ML estimates for known or invented materials (not first-principles results).

compound	symmetry	functional	result
S3Ni9GeC2	P-3m1	ML-DFT-r2SCAN	plasma frequency ω$_{p}$ 2.77 eV
Ni$_{6}$Pr$_{12}$Zn	Im$\bar{3}$	ML-DFT-r2SCAN	plasma frequency ω$_{p}$ 1.91 eV
Ho$_{3}$SSe$_{2}$	P$\bar{3}$m1	ML-r2SCAN+rVV10	plasma frequency ω$_{p}$ 5.64 eV
LaNiSi2	Pbcm	ML-r2SCAN, from the Fermi surface	mean free-carrier plasma frequency ω$_{pl}$ 3.46 eV